Estimates, from a fitted model

Columns: ML-estimated ionization energy [eV]; ML-estimated band gap [electron volts]; ML-estimated volume per atom [Å³]; ML-estimated Youngs modulus [gigapascals]; ML-estimated thermal conductivity k [W/(m K)]
Rb6PbW3I2Br18 5.4, 1.33, 34.6, 16.4, 0.423
PtBr<sub>2</sub> (platinous bromide) 6.5, 1.87, 27.1, 22.6, 3.78
Al<sub>4</sub>Ge<sub>3</sub> 4.9, 0.79, 20.2, 100, 4.70
CaCuSeF (P4/nmm) 4.8, 2.92, 16.75, 79, 1.67